# Estimates from a network trained on simulations for known or invented materials (not calculations)

ML-r2SCAN+rVV10 run on orthorhombic Rb2Zn3Se4 [Ibam], neutral Se vacancy defect finished: M_tot(with vacancy) − M_tot(pristine) = -0.001 Bohr magnetons
ML-r2SCAN+rVV10 run on Rb8CeCrBrCl [P2/m], neutral Cl vacancy finished: M_tot(with vacancy) − M_tot(pristine) = 0.408 Bohr magnetons
ML-r2SCAN meta-GGA run on tetragonal MgNi4O5 [I-4], neutral O vacancy defect finished: M_tot(with vacancy) − M_tot(pristine) = 0.000 Bohr magnetons
ML-r2SCAN meta-GGA run on rhombohedral YMoN3 [R3c], neutral N vacancy defect finished: M_tot(with vacancy) − M_tot(pristine) = 1.043 Bohr magnetons
ML-r2SCAN+U run on tetragonal phosphorus pentoxide [P4/n], neutral O vacancy defect finished: M_tot(with vacancy) − M_tot(pristine) = 0.003 Bohr magnetons
ML-PBE0 run on monoclinic Ca4Ga2Si2O11 [C2], neutral O vacancy defect finished: M_tot(with vacancy) − M_tot(pristine) = 0.001 Bohr magnetons
ML-r2SCAN meta-GGA run on monoclinic KMg3WS4 [P2_1], neutral Mg vacancy defect finished: M_tot(with vacancy) − M_tot(pristine) = 0.018 Bohr magnetons
ML-r2SCAN meta-GGA run on tetragonal ThGa5Cu5Pt3 [P4mm], neutral Ga vacancy defect finished: M_tot(with vacancy) − M_tot(pristine) = -0.001 Bohr magnetons
ML-r2SCAN meta-GGA run on trigonal Zr3Ag9Te2 [P-3], neutral Zr vacancy defect finished: M_tot(with vacancy) − M_tot(pristine) = 0.005 Bohr magnetons
ML-r2SCAN meta-GGA run on tetragonal Ba4Sc3O10 [I4/mmm], neutral O vacancy defect finished: M_tot(with vacancy) − M_tot(pristine) = -0.214 Bohr magnetons
ML-r2SCAN meta-GGA run on rhombohedral Si2O(O2)3 [R-3m], neutral O vacancy defect finished: M_tot(with vacancy) − M_tot(pristine) = -0.017 Bohr magnetons
ML-r2SCAN meta-GGA run on hexagonal Si2SnN [P6_3/mcm], neutral N vacancy defect finished: M_tot(with vacancy) − M_tot(pristine) = -0.003 Bohr magnetons
ML-r2SCAN meta-GGA run on orthorhombic Rb4AuO [Cmcm], neutral O vacancy defect finished: M_tot(with vacancy) − M_tot(pristine) = 0.000 Bohr magnetons
ML-r2SCAN meta-GGA run on Sr2AlPO6 [Fm-3m], neutral O vacancy finished: M_tot(with vacancy) − M_tot(pristine) = -0.001 Bohr magnetons
ML-r2SCAN meta-GGA run on orthorhombic Ca2Co2Ga [Immm], neutral Co vacancy defect finished: M_tot(with vacancy) − M_tot(pristine) = 1.166 Bohr magnetons
ML-r2SCAN meta-GGA run on ZrTi3N4 [Pm-3m], neutral N vacancy finished: M_tot(with vacancy) − M_tot(pristine) = -0.001 Bohr magnetons
ML-r2SCAN meta-GGA run on hexagonal Zr2BS [P6_3/mmc], neutral B vacancy defect finished: M_tot(with vacancy) − M_tot(pristine) = -0.002 Bohr magnetons
ML-r2SCAN meta-GGA run on monoclinic Cd4Ag2Ge4Se13 [C2/c], neutral Se vacancy defect finished: M_tot(with vacancy) − M_tot(pristine) = 0.000 Bohr magnetons
ML-r2SCAN meta-GGA run on Ti4GeN3 [P63/mmc], neutral N vacancy finished: M_tot(with vacancy) − M_tot(pristine) = -0.002 Bohr magnetons
ML-r2SCAN+rVV10 run on trigonal Ca2In2Te5 [P-3m1], neutral Ca vacancy defect finished: M_tot(with vacancy) − M_tot(pristine) = 0.004 Bohr magnetons
ML-r2SCAN meta-GGA run on orthorhombic BeSb2O6 [Pbcn], neutral O vacancy defect finished: M_tot(with vacancy) − M_tot(pristine) = -0.001 Bohr magnetons
ML-r2SCAN+rVV10 run on monoclinic LaCuMgSe3 [P2_1/m], neutral Cu vacancy defect finished: M_tot(with vacancy) − M_tot(pristine) = 0.000 Bohr magnetons
ML-r2SCAN meta-GGA run on triclinic Bi6O7 [P-1], neutral O vacancy defect finished: M_tot(with vacancy) − M_tot(pristine) = -0.005 Bohr magnetons
ML-r2SCAN meta-GGA run on trigonal Y2ZrZnGaP3 [P3m1], neutral Zn vacancy defect finished: M_tot(with vacancy) − M_tot(pristine) = 0.000 Bohr magnetons
ML-r2SCAN meta-GGA run on monoclinic ZnBeSi2N4 [Pc], neutral N vacancy defect finished: M_tot(with vacancy) − M_tot(pristine) = 1.019 Bohr magnetons
ML-HSE06 hybrid DFT run on orthorhombic Cu2HgBeSe4 [Pmn2_1], neutral Se vacancy defect finished: M_tot(with vacancy) − M_tot(pristine) = -0.001 Bohr magnetons
ML-r2SCAN meta-GGA run on orthorhombic Fe4Cu5Pt [Pmmm], neutral Cu vacancy defect finished: M_tot(with vacancy) − M_tot(pristine) = 0.434 Bohr magnetons
ML-HSE06+D3 run on trigonal LuMnSe3 [P-31c], neutral Se vacancy defect finished: M_tot(with vacancy) − M_tot(pristine) = 1.876 Bohr magnetons
ML-r2SCAN meta-GGA run on Mo4Co3 [I4/mmm], neutral Co vacancy finished: M_tot(with vacancy) − M_tot(pristine) = 0.733 Bohr magnetons
ML-r2SCAN meta-GGA run on hexagonal EuInO3 [P6_3cm], neutral O vacancy defect finished: M_tot(with vacancy) − M_tot(pristine) = 0.255 Bohr magnetons
ML-r2SCAN meta-GGA run on orthorhombic Na2GeN2 [Ibam], neutral N vacancy defect finished: M_tot(with vacancy) − M_tot(pristine) = 1.015 Bohr magnetons
ML-r2SCAN meta-GGA run on SeO(VO4) [Pnma], neutral O vacancy finished: M_tot(with vacancy) − M_tot(pristine) = 0.009 Bohr magnetons